A fitted model's guesses for known or invented materials

With ML-r²SCAN, we obtain for amorphous ZrO₂-HfO₂-SiO₂ (molar ratio 80:13:7) (remark: a learned potential made the glass) a static k value of 21.8.
Calculations on an α-Co₂Si(101)/monoclinic TaON(111) stack with ML-r²SCAN+rVV10 with HSE06 band edges (remark: this method failed a lab check) yield an electron barrier height of 0.50 eV.
With ML-r²SCAN, we obtain for a Tb contact to AlGaN₂(0001) a γ_int of -1.84 J/m^2.
Calculations on the (101̄4) surface of rhombohedral RbLi₂Sc₂Ga₄Te₉ (R3m, rhombohedral) with ML-r²SCAN+rVV10 yield a work function Φ of 4.44 eV.
With ML-r²SCAN, we obtain for orthorhombic GeSi₄Cl₂ (Iba2, orthorhombic) a CBM effective mass of 0.39 m_0.
With ML-r²SCAN, we obtain for the (101̄1) surface of hexagonal ScIr₂BC₂ (P6₃/mmc, hexagonal) a surface energy of 1.72 J/m^2.
With ML-r²SCAN, we obtain for tetragonal PtNbMo (I4mm, tetragonal) a bulk modulus B of 250 GPa.
With ML-r²SCAN, we obtain for amorphous Al₂O₃–SiO₂–Sc₂O₃ (55.4 mol% Al₂O₃, 34.7 mol% SiO₂, 9.9 mol% Sc₂O₃) (remark: a learned potential made the glass) a predicted bandgap energy with band tails included of 4.31 eV.
With ML-HSE06, we obtain for the Va_N defect in hexagonal AlBi₂N₃ (P6₃, hexagonal) (remark: further charges may be stable) a (0/+1) level relative to the valence band maximum of 1.59 eV.
Calculations on a trigonal Ta₂C(0001)/cubic BAs(100) stack with ML-r²SCAN+rVV10 with HSE06 band edges (remark: this method failed a lab check) yield an electron barrier height of 1.24 eV.
With ML-r²SCAN, we obtain for Li6WN4 (P42/nmc) (at 300 K) an isotopically pure κph of 9.5 W/mK.
With ML-HSE06, we obtain for the (116) surface of tetragonal TlCuMnSe₂ (I4̄m2, tetragonal) (from the bulk band edges) an ionisation energy of 5.24 eV.
With ML-r²SCAN, we obtain for the (0001) surface of rhombohedral Ge₂Pa₂O₇ (R3̄m, rhombohedral) an ionisation energy of 6.00 eV.
With ML-HSE06, we obtain for orthorhombic CsNpBr₅ (Immm, orthorhombic) a predicted band gap of 2.79 eV.
Calculations on orthorhombic BeZnCu₄Ge₂Se₈ (Pmn2₁, orthorhombic) (at 300 K) with ML-r²SCAN yield an isotopically pure κph of 5.2 W/mK.
With ML-HSE06+SOC, we obtain for InAs0.4375P0.5625/In0.6875Ga0.3125As0.5P0.5 on GaSb(001) (remark: this method failed a lab check) a valence-band edge of the first layer above that of the second layer of -0.14 eV.